Ba2RhNbO6 (Fm-3m), at 300 K by ML-r²SCAN => monoisotopic lattice thermal conductivity 9.9 W/(m K)
PbP2N4 (Ama2), temperature: 300 by ML-r²SCAN => directionally averaged lattice thermal conductivity κ_l at 300 K for a monoisotopic composition (Peierls–Boltzmann equation, r2SCAN) 10.5 W/(m K)
Fr2PdAs2 (Cmcm), temperature: 300 by ML-r2SCAN+rVV10 => directionally averaged lattice thermal conductivity κ_l at 300 K for a monoisotopic composition (Peierls–Boltzmann equation, r2SCAN) 0.53 W/(m K)
CrSiTeO8 (P-1) by ML-r²SCAN => directionally averaged lattice thermal conductivity κ_l at 300 K for a monoisotopic composition (Peierls–Boltzmann equation, r2SCAN) 6.3 W/(m K)
ZnSiF6 (P21), at 300 K by ML-r²SCAN => monoisotopic lattice thermal conductivity 3.5 W/(m K)
BP5 (Cm), at 300 K by ML-r2SCAN+rVV10 => monoisotopic lattice thermal conductivity 59 W/(m K)
K2Ba4Sn7Sb2O24 (P-1), temperature: 300 by ML-r²SCAN => directionally averaged lattice thermal conductivity κ_l at 300 K for a monoisotopic composition (Peierls–Boltzmann equation, r2SCAN) 3.5 W/(m K)
SrMg3Al2Si2O10F2 (C2), temperature: 300 by ML-r²SCAN => directionally averaged lattice thermal conductivity κ_l at 300 K for a monoisotopic composition (Peierls–Boltzmann equation, r2SCAN) 3.7 W/(m K)